Estimates for ideal, clean interfaces

According to estimated r2SCAN+rVV10, Ti(0001) on LiGaO2(010) (β-NaFeO2 structure) (remark: this method failed a lab check: a work of adhesion's change between two substrates) has an ideal work of separation of 3.67 J m-2.
According to estimated r2SCAN+rVV10, tetragonal GeO2 (110) on a cubic antiperovskite Na3OCl (110) substrate has an ideal work of separation of 0.81 J m-2.
At the estimated r2SCAN+rVV10 level, cubic HfRu (110) on a rutile-type RuO2 (101) substrate shows an ideal work of separation of 4.28 J m-2.
According to estimated r2SCAN+rVV10, P63/mmc BN(0001) on R-3m BaTiF6(11-20) has an ideal work of separation of 0.31 J m-2.